Approximate values: calculated results with some random noise added.

Modelling the titanium-fluorine pair (Ti<sub>Mo</sub>–F<sub>S</sub>) in molybdenite (moly disulfide) (P6<sub>3</sub>/mmc, no. 194) with approximate hybrid DFT (HSE06), one finds that the pairing energy (neutral pair from neutral constituents, isolated defects minus complex) is 0.89 eV.
If approximate DFT (r2SCAN) is used for the scandium-beryllium pair (Sc<sub>Ga</sub>–Be<sub>Ga</sub>) in wurtzite gallium mononitride (P6<sub>3</sub>mc, no. 186), the resulting pairing energy (Be<sub>Ga</sub><sup>-</sup> + Sc<sub>Ga</sub><sup>0</sup> → (Be<sub>Ga</sub>-Sc<sub>Ga</sub>)<sup>-</sup>, isolated defects minus complex) is 0.1 eV.
Property: pairing energy (Ca<sub>Hf</sub><sup>2-</sup> + S<sub>O</sub><sup>4+</sup> → (Ca<sub>Hf</sub>-S<sub>O</sub>)<sup>2+</sup>, isolated defects minus complex); system: the sulfur-calcium pair (S<sub>O</sub>–Ca<sub>Hf</sub>) in monoclinic hafnium(IV) oxide (P2<sub>1</sub>/c, no. 14); approximate hybrid DFT (HSE06) value: 3.10 eV.
The dopant energy at the interface relative to that in bulk AlAs for Te in place of As at the interface of AlAs on GaAs(001) (0.78×10¹⁴ per cm²), according to approximate DFT (r2SCAN), is 0.06 eV.
